In2Ni9Nb in P4/mmm, No. 123 | ML-r2SCAN | ρλ product along the best axis 20.3 ×10⁻¹⁶ Ω m²
CrZr2B6 in P6/mmm, No. 191 | ML-r2SCAN | L* (CIELAB colour) 74.4
Co4Cu3PtSr2 in P-4m2, No. 115 | ML-r2SCAN | lateral contraction ratio ν 0.317
SnH5C2AsO3 in Cc, No. 9 | ML-r²SCAN+rVV10 | ΔEf with SOC -0.67 eV/atom